Estimated by a model fitted to DFT

At the ML-r2SCAN+rVV10 level, a Ca (001) coating on HfSiO4 (100) (zircon structure) (remark: this method failed a lab check: a work of adhesion's change between two substrates) shows a work of separation of 1.26 J m⁻². At the ML-r2SCAN+rVV10 level, MoSe2 (0001) (P6_3/mmc)/Sr2NBr (0001) (R-3m) shows a work of separation of 0.18 J m⁻².